* CsMnCl₃·2H₂O (#54): ML-HSE06 electronic permittivity 2.59